Surrogate-model predictions

surrogate r2SCAN+rVV10 gives the Mo5Ge3 (101)/PdCoO2 (0001) interface a work of separation of 4.88 J/m².
surrogate r2SCAN+rVV10 predicts that P4/nmm LaSF(001) on Fm-3m PbS(100) has a work of separation of 1.13 J/m².